# Output of a DFT surrogate for materials that may not exist (not simulated directly)

Compound	Space group	System	Theory	Remark	Result
In₂AgSe₄	P-42m, tetragonal	-	ML-r²SCAN+rVV10	-	estimated electronic band gap 0.00 eV
amorphous Sn33Ge21S46	-	-	ML-r²SCAN	a learned potential made the glass	static dielectric constant 26.2
La₅SmY₃SbPt	P31m, trigonal	-	ML-r²SCAN	-	formation energy from the elements -0.50 eV atom⁻¹
Fe₄Ti₄Ge₇	I4/mmm, tetragonal	(110) slab	ML-RPBE	-	RPBE adsorption energy of OH -1.09 eV
amorphous 55.9HfO₂–11.7In₂O₃–23.5ZrO₂–8.9TiO₂ (mol%)	-	-	ML-r²SCAN	a learned potential made the glass	static dielectric constant 20.2
Li₂TeMoPbO₇	P1, triclinic	(22-1) slab, from the bulk band edges	ML-HSE06	-	E_vac − E_VBM 6.84 eV
a-B₀.₇₁Si₀.₂₁La₀.₀₈O₁.₀₈₉N₀.₃₄₄	-	-	ML-r²SCAN	a learned potential made the glass	static dielectric constant 5.72
HfIr₃/AlGaSb₂(001) interface	-	-	ML-r²SCAN with HSE06 band edges	this method failed a lab check	Schottky barrier height for electrons 0.55 eV
C₁₅H₂₄CrN₃	R3, rhombohedral	vacancy-mediated H self-diffusion, ion charge: 2, path: the easiest	ML-r²SCAN on a learned potential's paths	-	migration barrier 0.68 eV
amorphous 72HfO₂–14.3Ta₂O₅–13.7GeO₂ (mol%)	-	-	ML-r²SCAN+rVV10	a learned potential made the glass	formation energy per atom -3.30 eV atom⁻¹
K2Ba3Ac2Au6S10	C2/c	-	ML-r²SCAN+rVV10	-	mh 1.77 m_0
Ni₂CuSi₂	P-3m1, trigonal	(11-20) slab	ML-RPBE	-	E_ads(H) from RPBE -0.15 eV